ML estimates for real and hypothetical materials (not calculations).

When AuNi4Pd (F-43m) is calculated with ML-r²SCAN, the LSPR quality factor −ε′/ε″ (λ = 633 nm) is 0.5.

We ran ML-r²SCAN on AlTiPt₂ (P4/mmm, tetragonal) and found that its LSPR quality factor −ε′/ε″ (λ = 633 nm) is 0.1.

When Pd₂Au₃Bi₃ (Cmcm, orthorhombic) is calculated with ML-r²SCAN, the LSPR quality factor −ε′/ε″ (λ = 633 nm) is 0.4.

We ran ML-r²SCAN on Au₃Mn₅ (Cmmm, orthorhombic) and found that its LSPR quality factor −ε′/ε″ (λ = 633 nm) is 0.1.

We ran ML-r²SCAN on InLaCaS₂ (I4mm, tetragonal) and found that its LSPR quality factor −ε′/ε″ (λ = 633 nm) is 0.2.

We ran ML-r²SCAN on NaCu2 (Fd-3m) and found that its LSPR quality factor −ε′/ε″ (λ = 633 nm) is 1.1.

When CoAl₂Mg₂Ba (P4mm, tetragonal) is calculated with ML-r²SCAN, the LSPR quality factor −ε′/ε″ (λ = 633 nm) is 0.1.

We ran ML-r²SCAN on Ta5W4Cu (P4/mmm) and found that its LSPR quality factor −ε′/ε″ (λ = 633 nm) is 0.1.

When Mg₃Ir₄Ta (P4/mmm, tetragonal) is calculated with ML-r²SCAN, the LSPR quality factor −ε′/ε″ (λ = 633 nm) is 0.0.

When RhGa₂CrTi₄ (P6̄2m, hexagonal) is calculated with ML-r²SCAN, the LSPR quality factor −ε′/ε″ (λ = 633 nm) is 0.0.

When Ba₃LiZnSi₆Ir₉ (Pnma, orthorhombic) is calculated with ML-r²SCAN, the LSPR quality factor −ε′/ε″ (λ = 633 nm) is 0.0.

We ran ML-r²SCAN on SnGaPtMg (P3m1, trigonal) and found that its LSPR quality factor −ε′/ε″ (λ = 633 nm) is 0.2.

When Sn₅Ca (Immm, orthorhombic) is calculated with ML-r²SCAN, the LSPR quality factor −ε′/ε″ (λ = 633 nm) is 1.1.

When Ti5Nb5Mo2 (C2/m) is calculated with ML-r²SCAN, the LSPR quality factor −ε′/ε″ (λ = 633 nm) is 0.2.

When Ni₆ZnRu₅ (Cmmm, orthorhombic) is calculated with ML-r²SCAN, the LSPR quality factor −ε′/ε″ (λ = 633 nm) is 0.6.

We ran ML-r²SCAN on CoGaAl2 (Pnma) and found that its LSPR quality factor −ε′/ε″ (λ = 633 nm) is 0.0.

When Sn₂PdNiSr (I4̄m2, tetragonal) is calculated with ML-r²SCAN, the LSPR quality factor −ε′/ε″ (λ = 633 nm) is 0.1.

When Nb6PtSb (Pm-3) is calculated with ML-r²SCAN, the LSPR quality factor −ε′/ε″ (λ = 633 nm) is 0.2.

We ran ML-r²SCAN on Zn₈Ag₃Y (P3m1, trigonal) and found that its LSPR quality factor −ε′/ε″ (λ = 633 nm) is 0.4.

We ran ML-r²SCAN on FeCoB3 (Cmcm) and found that its LSPR quality factor −ε′/ε″ (λ = 633 nm) is 0.0.

We ran ML-r²SCAN on Co₂YLuC₂ (P4₂/mcm, tetragonal) and found that its LSPR quality factor −ε′/ε″ (λ = 633 nm) is 0.0.

We ran ML-r²SCAN on Ca8MgZn2 (C2/m) and found that its LSPR quality factor −ε′/ε″ (λ = 633 nm) is 1.4.

We ran ML-r²SCAN on ordered Sr₂.₆₂₅Ca₀.₃₇₅DyAu₄ (P2₁3, cubic) and found that its LSPR quality factor −ε′/ε″ (λ = 633 nm) is 0.9.

We ran ML-r²SCAN on Ag₂NiY (Cmcm, orthorhombic) and found that its LSPR quality factor −ε′/ε″ (λ = 633 nm) is 0.2.

When Rh₂Ga₁₂Mg₁₃Y₄La₃ (P3m1, trigonal) is calculated with ML-r²SCAN, the LSPR quality factor −ε′/ε″ (λ = 633 nm) is 0.1.

When AlNiSr₂ (P4/mmm, tetragonal) is calculated with ML-r²SCAN, the LSPR quality factor −ε′/ε″ (λ = 633 nm) is 0.4.

When InAuCu₆ (P4̄, tetragonal) is calculated with ML-r²SCAN, the LSPR quality factor −ε′/ε″ (λ = 633 nm) is 2.1.

When GaCo₅Nb₄ (Pmmm, orthorhombic) is calculated with ML-r²SCAN, the LSPR quality factor −ε′/ε″ (λ = 633 nm) is 0.0.

We ran ML-r²SCAN on Sn₂Hg₃Ag₇ (Fmmm, orthorhombic) and found that its LSPR quality factor −ε′/ε″ (λ = 633 nm) is 1.1.

We ran ML-r²SCAN on Mg₆Sc₄La (P6̄m2, hexagonal) and found that its LSPR quality factor −ε′/ε″ (λ = 633 nm) is 0.5.

When AlZnRh₂ (P4/mmm, tetragonal) is calculated with ML-r²SCAN, the LSPR quality factor −ε′/ε″ (λ = 633 nm) is 0.0.

We ran ML-r²SCAN on In₂Co₂Sc (Pmmn, orthorhombic) and found that its LSPR quality factor −ε′/ε″ (λ = 633 nm) is 0.1.